# A fitted model's guesses for known or invented materials

Calculations on amorphous Si66Al21Ta13 oxide with ML-r2SCAN (remark: a learned potential made the glass) yield an E_form of -2.94 eV per atom.
Calculations on crystalline Mo3VC4 on amorphous ZrO2 with 4.5 O/nm² between them with ML-r2SCAN (remark: a learned potential made the glass) yield an unrelaxed W_ad of 3.17 J/m².